Surrogate-model predictions

| Compound | Space group | System | Method | Remark | Result |
|---|---|---|---|---|---|
| monoclinic HfO2 | P21/c | boron-yttrium pair (B_Hf–Y_Hf) | ML-predicted DFT-HSE06 | - | binding energy (positive if they attract) (B_Hf(+1) + Y_Hf(0) → B_Hf–Y_Hf(+1)) 1.5 eV |
| hexagonal La2O3 | P-3m1 | cadmium-zinc pair (Cd_La–Zn_La) | ML-DFT-HSE06 | shallow levels aren't counted | transition level above valence band (+1/0) 0.74 eV |
| rutile TiO2 | - | strontium-nitrogen pair (Sr_Ti–N_i) | ML-estimated DFT-HSE06 | shallow levels aren't counted | transition level above valence band (-2/-3) 2.19 eV |
| theta-Al2O3 | C2/m | Sb on Al's site next to a vacancy of Al | estimated DFT-HSE06 | shallow levels aren't counted | transition level above valence band (+1/0) 0.94 eV |
| 3C-SiC | F-43m | complex of an aluminum-on-silicon substitution and a vanadium-on-silicon substitution | ML-predicted DFT-HSE06 | - | binding energy (positive if they attract) (Fermi level at the conduction band's bottom) -0.22 eV |
| rutile SnO2 | - | carbon-phosphorus pair (C_O–P_Sn) | estimated DFT-HSE06 | - | binding energy (positive if they attract) (between neutral defects) 2.03 eV |
| diamond cubic Si | - | copper-manganese pair (Cu_i–Mn_i) | ML-DFT-HSE06 | shallow levels aren't counted | transition level above valence band (+2/+1) 0.52 eV |
| wurtzite GaN | - | iodine-tin pair (I_N–Sn_Ga) | surrogate DFT-HSE06 | - | binding energy (positive if they attract) (Fermi level at mid-gap) -1.35 eV |
| GaSb | F-43m | Re migration by the vacancy mechanism, zinc-blende, on Ga's site, paired with a vacancy of Ga, charge +1 | ML-predicted DFT-HSE06 | - | migration barrier 1.98 eV |
| C | Fd-3m | carbon-sodium pair (C_i–Na_i) | estimated DFT-HSE06 | - | binding energy (positive if they attract) (between neutral defects) 4.29 eV |
| zincblende GaAs | - | chlorine-lithium pair (Cl_As–Li_i) | ML-DFT-HSE06 | shallow levels aren't counted | transition level above valence band (+3/+1) 0.56 eV |
| cubic ZnSe | - | carbon-potassium pair (C_i–K_i) | surrogate DFT-HSE06 | - | binding energy (positive if they attract) (C_i(0) + K_i(+1) → C_i–K_i(+1)) 0.43 eV |